formula & symmetry & theory & density [g/cm³] \\
\hline
Mg2Hg3S5 & I-4m2 & ML-r2SCAN meta-GGA & 5.45 \\